melt-quenched amorphous silicon zirconium oxide (Si0.57Zr0.43O2)
functional: ML-r²SCAN
remark: a learned potential made the glass
static dielectric constant: 9.1

CaSb2F12 (P-1, triclinic), neutral calcium-site vacancy, Ca-rich
functional: ML-r2SCAN+rVV10
defect formation energy: 15.82 eV

melt-quenched amorphous lanthanum strontium oxide (Sr/(La+Sr) = 0.16)
functional: ML-r2SCAN+rVV10
remark: a learned potential made the glass
Young's modulus: 69 GPa

R-3m Al4C3(0001) on Fm-3m SnF3(100), fit 2
functional: ML-r2SCAN+rVV10
remark: this method failed a lab check
work of separation: 0.69 J/m²

TiFe40Li7 (Cm), (001) surface
functional: ML-RPBE
adsorption energy of O by RPBE: -1.03 eV

a-Co–Fe–Nb–P (61 at.% Co, 22 at.% Fe, 11 at.% Nb and 6 at.% P)
functional: ML-r²SCAN
remark: a learned potential made the glass
formation energy: 0.00 eV/atom

SrTi16SeO21 (Pm-3m, cubic)
functional: ML-r²SCAN
estimated band gap: 0.00 eV

Si4O7 (C2/c, monoclinic), neutral oxygen-site vacancy, O-rich
functional: ML-r²SCAN
defect formation energy: 5.41 eV

VB2(10-11) deposited on cubic GeTe(111)
functional: ML-r2SCAN+rVV10 with HSE06 band edges
remark: this method failed a lab check
electron barrier: 0.20 eV

monolayer MoSi2N4 on Ta(110)
functional: ML-r2SCAN+rVV10 with HSE06 band edges
remark: this method failed a lab check
electron barrier: 0.61 eV

TaAs(101) deposited on BeO(10-10)
functional: ML-r2SCAN+rVV10 with HSE06 band edges
remark: this method failed a lab check
electron barrier: 5.10 eV

ordered GeSe0.25Te0.75 (P-1, triclinic), (1-12)-oriented surface, from the bulk band edges
functional: ML-r2SCAN+rVV10
ionization energy: 4.68 eV

diamond (carbon), substitutional aluminum
functional: ML-r2SCAN with HSE06 band edges
remark: further charges may be stable
transition level above valence band (0/-1): 1.11 eV

AlSb0.875As0.125/Al0.9375Ga0.0625As0.0625Sb0.9375 heterojunction, pseudomorphic on Al0.125Ga0.875Sb(001)
functional: ML-HSE06 with spin–orbit coupling
remark: this method failed a lab check
electron barrier from the first layer into the second: 0.04 eV

MoGe2(100)/Be(0001)
functional: ML-r2SCAN+rVV10
remark: this method failed a lab check
work of separation: 2.61 J/m²

Sr3LaRhO6 (R-3c), at 300 K
functional: ML-r²SCAN
isotopically pure lattice thermal conductivity: 3.9 W/(m K)

Dy4Y2MgIrO12 (P2, monoclinic)
functional: ML-PBEsol+U
remark: without LO-TO splitting
top optical phonon: 657 cm-1

Al2O3 covered by Lu3Zn
functional: ML-r²SCAN
remark: a learned potential made the glass; this method failed a lab check
effective work function: 3.42 eV

Y-In compound YIn (Cmcm, orthorhombic)
functional: ML-r²SCAN
phonon-limited resistivity at 300 K: 37.4 μΩ cm

CaCuSF (P4/nmm, tetragonal), interstitial hydrogen atom
functional: ML-r2SCAN with HSE06 band edges
remark: further charges may be stable
transition level above valence band (0/-1): 1.53 eV

Li6AsS5At (P1), (001) surface
functional: ML-r²SCAN
surface energy: 0.27 J/m2

potassium tantalum protactinium oxide K4Ta3PaO12 (R-3m, rhombohedral), (10-11)-oriented surface
functional: ML-r²SCAN
ionization energy: 5.18 eV

Al0.3125In0.6875As/In0.3125Al0.6875N0.875Sb0.125 heterojunction, pseudomorphic on InP(110)
functional: ML-HSE06 with spin–orbit coupling
remark: this method failed a lab check
hole barrier from the first layer into the second: 0.50 eV

CoF2(100)/BP(110)
functional: ML-r2SCAN+rVV10
remark: this method failed a lab check
work of separation: 1.71 J/m²

cadmium zinc telluride Cd2ZnTe3 (Imm2, orthorhombic)
functional: ML-r2SCAN+rVV10
estimated band gap: 1.28 eV

CoSi2(110)/single-layer GeS junction
functional: ML-r2SCAN+rVV10 with HSE06 band edges
remark: this method failed a lab check
electron barrier: 1.23 eV

R-3m NaScO2(10-14) on Pm-3m BaSnO3(100)
functional: ML-r2SCAN+rVV10 with HSE06 band edges
valence offset (film less substrate): 0.25 eV

sodium lithium protactinium sulfide Na2Li2PaS4 (C2/m, monoclinic)
functional: ML-HSE
estimated band gap: 2.31 eV

CuAuSn (I4/mmm)
functional: ML-r²SCAN
plasma energy in r2SCAN: 7.28 eV

melt-quenched amorphous SrAlTaON (23.6 at.% Sr, 16.5 at.% Al, 4.5 at.% Ta, 47.1 at.% O and 8.3 at.% N)
functional: ML-r²SCAN
remark: a learned potential made the glass
estimated gap with tail states: 2.93 eV

LaCe2Zn4Fe4Cu3 (Cmmm, orthorhombic)
functional: ML-r2SCAN+rVV10, from the Fermi surface
mean plasma frequency: 2.68 eV

Hf(0001) deposited on HfSe2(0001)
functional: ML-r2SCAN+rVV10 with HSE06 band edges
remark: this method failed a lab check
electron barrier: 0.12 eV